Estimates for ideal, clean interfaces

surrogate r2SCAN+rVV10 gives Ga(010) on LaScO3(100) (orthorhombic perovskite structure) (remark: this method failed a lab check: a work of adhesion's change between two substrates) a work of interfacial separation per unit area of 1.18 J m⁻².
surrogate r2SCAN+rVV10 predicts that cubic Si(110) covered by cubic K(100) (remark: this method failed a lab check: work of separation) has an interface separation energy of 1.24 J m⁻².
surrogate r2SCAN+rVV10 predicts that tetragonal Mo$_2$N(001) covered by tetragonal CuAu(001) has an interface separation energy of 3.73 J m⁻².
surrogate r2SCAN+rVV10 gives cubic TmTl(100) covered by cubic LaTe(100) an interface separation energy of 1.41 J m⁻².